Surrogate-model predictions

We ran ML-predicted r2SCAN+rVV10 on a film of cubic V (110) on monoclinic HgCdO2 (11-1) (remark: this method failed a lab check: work of separation) and found that its W_sep is 4.06 J m-2.